Estimates for ideal, clean interfaces

crystal	functional	work of separation [J/m²]
C2/m TaSb2(20-1)/Fd-3m HfMo2(110) interface	ML-estimated r2SCAN+rVV10	3.1
Cmcm TiSi2(010)/P63/mmc Lu(0001) interface	ML-estimated r2SCAN+rVV10	3.8
Pm-3m MgPd(110)/Pnma Ni3B(010) interface	ML-estimated r2SCAN+rVV10	3.2
P63/mmc Zr3Al3C5(0001) on P63/mmc Co(10-11)	ML-estimated r2SCAN+rVV10	3.2